Surrogate-model predictions

| crystal | theory | remark | work of separation [J/m2] |
|---|---|---|---|
| Pm-3m ScAl3(100) on I-4 Zr3Te(100) | ML-predicted r2SCAN+rVV10 | - | 2.69 |
| Bi(0001)/TiN(110) interface | ML-predicted r2SCAN+rVV10 | this method has passed no lab check, and failed one on pairs that react | 1.02 |
| Pm-3m Ti3InN(100) on Fd-3m MgAl2O4(100) | ML-predicted r2SCAN+rVV10 | this method failed a lab check: work of separation | 2.43 |
| HfSi(001) on top of hexagonal Co(0001) | ML-predicted r2SCAN+rVV10 | - | 3.19 |
| Nb3Pt(111) on top of V3Sn(111) | ML-predicted r2SCAN+rVV10 | - | 5.15 |
| BaMoO3(100) on top of Mg(0001) | ML-predicted r2SCAN+rVV10 | - | 1.42 |
| F-43m TiNiSn(100) on Pnma MoO3(100) | ML-predicted r2SCAN+rVV10 | - | 1.75 |
| Pnma Bi2S3(100) on F-43m GaP(110) | ML-predicted r2SCAN+rVV10 | - | 0.49 |
| Ru2Si(001) on top of tetragonal YSi2(001) | ML-predicted r2SCAN+rVV10 | - | 4.04 |
| InPO4(011) on top of SrO(100) | ML-predicted r2SCAN+rVV10 | - | 0.66 |
| Ir(111)/B-ended W2B(001) interface | ML-predicted r2SCAN+rVV10 | this method has passed no lab check, and failed one on pairs that react | 4.67 |
| Pt2Si(101) on top of Cu(100) | ML-predicted r2SCAN+rVV10 | - | 2.98 |
| Cr2AlC(0001) on top of Ca3V2O8(100) | ML-predicted r2SCAN+rVV10 | this method failed a lab check: work of separation | 1.43 |
| NbGe2(0001) on top of Al(111) | ML-predicted r2SCAN+rVV10 | - | 2.89 |
| Ru(0001) on PtSi(111) (MnP structure) | ML-predicted r2SCAN+rVV10 | this method has passed no lab check, and failed one on pairs that react | 3.81 |
| MgB2(10-11) on top of RuO2(110) | ML-predicted r2SCAN+rVV10 | - | 3.09 |